Estimates for ideal, clean interfaces

[surrogate r2SCAN+rVV10] SrSnO3 (001) [Pnma] covered by AlInP2 (112) [P-4m2] [zincblende (110)]: work of separation = 1.75 J/m²
[surrogate r2SCAN+rVV10] MgBe2N2 (0001) [P-3m1] covered by Bi2O2Se (103) [I4/mmm]: work of separation = 0.76 J/m²
[surrogate r2SCAN+rVV10] P63/mmc Pm(0001) on I4/mcm Zr2Ni(101): work of separation = 2.79 J/m²
[surrogate r2SCAN+rVV10] CaWO4 (112) [I41/a] covered by TiSi2 (010) [Cmcm] (remark: this method failed a lab check: work of separation): work of separation = 1.47 J/m²
[surrogate r2SCAN+rVV10] Ba2SnO4 (001) [I4/mmm] covered by ZnSnP2 (100) [I-42d]: work of separation = 0.68 J/m²
[surrogate r2SCAN+rVV10] Co2MnSi (111) [Fm-3m] covered by Ac (100) [Fm-3m]: work of separation = 3.18 J/m²
[surrogate r2SCAN+rVV10] Pd (100) [Fm-3m] covered by Pd3Te2 (110) [Cmcm]: work of separation = 2.6 J/m²
[surrogate r2SCAN+rVV10] Ir2P (110) [Fm-3m] covered by Zr5Te4 (100) [I4/m]: work of separation = 1.68 J/m²
[surrogate r2SCAN+rVV10] ZnSe (110) [F-43m] covered by V3Si (110) [Pm-3n] (remark: this method failed a lab check: work of separation): work of separation = 2.41 J/m²
[surrogate r2SCAN+rVV10] Cu2SiS3 (010) [Cc] covered by LaAlO3 (10-14) [R-3c]: work of separation = 1.31 J/m²
[surrogate r2SCAN+rVV10] ZrPtGe (100) [Pnma] covered by Ir (100) [Fm-3m]: work of separation = 5.61 J/m²
[surrogate r2SCAN+rVV10] RbN3 (101) [I4/mcm] covered by Ru (10-10) [P63/mmc] (remark: this method failed a lab check: work of separation): work of separation = 0.78 J/m²
[surrogate r2SCAN+rVV10] Os (0001) deposited on ZrN (001) (remark: this method has passed no lab check, and failed one on pairs that react): work of separation = 3.22 J/m²
[surrogate r2SCAN+rVV10] P4/nmm PrOBr(001) on F-43m YNiSb(100): work of separation = 0.51 J/m²
[surrogate r2SCAN+rVV10] MgB2 (0001) [P6/mmm] covered by Ni3C (10-14) [R-3c]: work of separation = 4.62 J/m²
[surrogate r2SCAN+rVV10] Pm-3m LaZn(110) on Ima2 Ca2Al2O5(010) (remark: this method failed a lab check: work of separation): work of separation = 1.85 J/m²
[surrogate r2SCAN+rVV10] CrO2 (110) [P42/mnm] covered by MoSi2 (001) [I4/mmm]: work of separation = 2.14 J/m²
[surrogate r2SCAN+rVV10] Rb2HgO2 (101) [I4/mmm] covered by TiAl3 (001) [I4/mmm] (remark: this method failed a lab check: work of separation): work of separation = 0.39 J/m²
[surrogate r2SCAN+rVV10] CeO2 (111) [Fm-3m] covered by Cs2HgO2 (101) [I4/mmm]: work of separation = 0.27 J/m²
[surrogate r2SCAN+rVV10] Pr (0001) [P63/mmc] covered by NbN (100) [Fm-3m]: work of separation = 2.26 J/m²
[surrogate r2SCAN+rVV10] Al (111) deposited on OsB2 (210) (remark: this method has passed no lab check, and failed one on pairs that react): work of separation = 2.62 J/m²
[surrogate r2SCAN+rVV10] Pt3Sn(111) on Ta2Si(112) (CuAl2 structure) (remark: this method has passed no lab check, and failed one on pairs that react): work of separation = 3.87 J/m²
[surrogate r2SCAN+rVV10] I4/mmm VNi3(112) on Pm-3m Ni3Si(110): work of separation = 4.55 J/m²
[surrogate r2SCAN+rVV10] I4/mmm Bi2O2Te(112) on R3m GeTe(11-20): work of separation = 0.53 J/m²
[surrogate r2SCAN+rVV10] Re (0001) [P63/mmc] covered by MgAu (110) [Pm-3m]: work of separation = 2.92 J/m²
[surrogate r2SCAN+rVV10] I41/amd Mo2N(101) on Pm-3n Cr3Si(100): work of separation = 5.33 J/m²
[surrogate r2SCAN+rVV10] P4/mmm CuAu(101) on R3c LiNbO3(11-20) (remark: this method failed a lab check: work of separation): work of separation = 1.18 J/m²
[surrogate r2SCAN+rVV10] BaSnF6 (10-10) [R-3] covered by TiAl3 (112) [I4/mmm] (remark: this method failed a lab check: work of separation): work of separation = 1.2 J/m²
[surrogate r2SCAN+rVV10] GaP (110) [F-43m] covered by Co2FeAl (100) [Fm-3m] (remark: this method failed a lab check: work of separation): work of separation = 3.13 J/m²
[surrogate r2SCAN+rVV10] SrPd2 (111) [Fd-3m] covered by Ir (111) [Fm-3m]: work of separation = 3 J/m²
[surrogate r2SCAN+rVV10] P3121 BaZnO2(01-12) on Fm-3m Li2S(110): work of separation = 0.97 J/m²
[surrogate r2SCAN+rVV10] AlP (110) [F-43m] covered by Cr3C2 (100) [Pnma] (remark: this method failed a lab check: work of separation): work of separation = 2.74 J/m²